Surrogate-model predictions

## 2H-WS2 in P63/mmc, C on S's site next to Ti on W's site
estimated HSE06 hybrid DFT results
binding energy (positive if they attract) (C_S(0) + Ti_W(-1) → C_S–Ti_W(-1)): 0.2 eV